Approximate values from a learned model for known or invented materials:

Task: estimate the ML-r2SCAN+rVV10 with HSE06 band edges result for Rb$_{2}$S(111) with a hexagonal BN(0001) overlayer.
Answer: valence offset (film less substrate) -2.98 eV